Estimates, from a fitted model

For each compound: ML-estimated lattice constant c [Å]; ML-estimated melting point [kelvin]; ML-estimated thermal conductivity [W/(m K)]; ML-estimated Youngs modulus [GPa]
hexagonal FeYGe (P6$_{3}$mc): 6.2 1695 3.81 137
CsBaSb (P-62m): 7.9 1182 0.58 21.4
tetragonal MgBa$_{2}$N$_{2}$ (I4/mmm): 11.2 1227 1.54 58
tetragonal Au$_{5}$La$_{2}$Cl$_{21}$ (P4$_{1}$2$_{1}$2): 13.0 495 0.81 16.1
rhombohedral Ru$_{6}$Sm$_{14}$Rb$_{3}$O$_{36}$ (R$\bar{3}$c): 13.7 2022 1.96 160
trigonal Rh$_{0.2}$Ir$_{0.8}$Te$_{1.8}$ (P$\bar{3}$m1): 7.2 1518 11.0 85
hexagonal Mn$_{3}$Cs$_{2}$P$_{2}$CO$_{11}$ (P6$_{3}$/m): 8.4 1323 1.51 74
Ni2BiTe2 (P63/mmc): 12.9 1061 15.4 57
trigonal CuLi$_{2}$O (P$\bar{3}$m1): 6.0 1140 29.1 102
tetragonal Fe$_{2}$Zr$_{4}$SrN$_{4}$ (P4/ncc): 9.7 2154 6.5 234
CrCl2.85Br0.15 (R-3): 21.1 835 1.76 38.6
tetragonal Cu$_{2}$ZnSnS$_{0.77}$Se$_{3.23}$ (I$\bar{4}$): 11.2 1128 2.58 68
rhombohedral Fe$_{0.6}$Mg$_{0.095}$Sr$_{0.285}$Mn$_{0.02}$CO$_{3}$ (R$\bar{3}$c): 17.3 1218 2.89 99
Ba2Fe14B (P42/mnm): 6.3 1412 8.5 116
tetragonal SnCeO$_{4}$ (I4$_{1}$/amd): 8.7 2018 7.5 190
BaLa2Ga2O7 (I4/mmm): 18.1 1858 2.51 179
tetragonal SrCu$_{2}$As$_{0.94}$Sb$_{1.06}$ (I4/mmm): 12.1 1191 14.0 63
Cs2LiScBr6 (cesium lithium scandium bromide) (R-3m, no. 166): 16.2 938 0.60 24.3
tetragonal SmOF (P4/nmm): 9.4 2381 4.51 163
tetragonal Sr$_{2}$Zn$_{0.8}$Mg$_{0.2}$N$_{2}$ (I4/mmm): 15.3 1409 2.37 90
CoP3H6S6 (R-3): 10.5 552 2.19 25.6